Estimates for ideal, clean interfaces

Formula & Theory & Remark & Work of separation [J/m2] \\
\hline
cubic HfRu (100) on a full-Heusler Co2MnGe (110) substrate & ML-estimated r2SCAN+rVV10 & - & 4.42 \\
orthorhombic Ag3Sn (001) on an orthorhombic ZrGe2 (010) substrate & ML-estimated r2SCAN+rVV10 & - & 1.82 \\
cubic TiRu (110) on a monoclinic Ta6S (100) substrate & ML-estimated r2SCAN+rVV10 & - & 3.99 \\
Pnma Cr3C2(001) on P63/mmc Ti3Al(20-21) & ML-estimated r2SCAN+rVV10 & - & 4.95 \\
R-3c AlF3(01-12) on Fm-3m SrS(100) & ML-estimated r2SCAN+rVV10 & - & 0.47 \\
orthorhombic TiGe2 (111) on an orthorhombic Ca2SiO4 (100) substrate & ML-estimated r2SCAN+rVV10 & this method failed a lab check: work of separation & 0.63 \\
P42/mnm RuO2(101) on P6/mmm SrAg5(10-10) & ML-estimated r2SCAN+rVV10 & - & 2.32 \\
Fm-3m Ir(111) on P2/c GdTaO4(010) & ML-estimated r2SCAN+rVV10 & this method failed a lab check: work of separation & 1.04 \\